Neural-network predictions for possibly hypothetical materials:

ML-DFT-r2SCAN run on Mn2Pd2Pt (Immm, no. 71) finished: ρ(300 K) = 16.8 uOhm cm